compound, space group, method, remark, highest phonon wavenumber at q = 0 (without LO–TO splitting) [cm^-1]
monoclinic Ca3Ni3(AsO4)4, "P21/c, #14", ML-r²SCAN, without LO-TO splitting, 903